MnBi0.35Sb1.65Te4 [R-3m] possesses an ML-estimated electronic dielectric constant of 29.1.
The ML-estimated high-frequency dielectric constant of Cd2FeS3 is usually quoted as 4.61.